A fitted model's guesses for known or invented materials

ML-DFT (r2SCAN) run on AlCa5Pd2 in No. 140 finished: bulk resistivity times mean free path along the axis where the product is largest = 42.7 ×10⁻¹⁶ Ω m²
ML-DFT (r2SCAN) run on CoMnZn5 in No. 123 finished: bulk resistivity times mean free path along the axis where the product is largest = 19.0 ×10⁻¹⁶ Ω m²
ML-DFT (r2SCAN) run on In3Ir2Y2 in No. 12 finished: bulk resistivity times mean free path along the axis where the product is largest = 23.9 ×10⁻¹⁶ Ω m²
ML-r2SCAN+rVV10 run on In3SbS4 in R-3m finished: bulk resistivity times mean free path along the axis where the product is largest = 157 ×10⁻¹⁶ Ω m²